A fitted model's guesses

C$_{4}$H$_{18}$B$_{10}$N$_{2}$ in C2/c | ML-HSE06 | estimated least direct gap 4.22 eV
LaHSeO in P3m1 | ML-r2SCAN | elastic constant (C12) 38 GPa